crystal  space group  case  method  ionization energy [eV]
(230) O6 Sn2 Zr1 surface  Pmn2<sub>1</sub>, No. 31  from the bulk band edges  ML-DFT-HSE06  8.61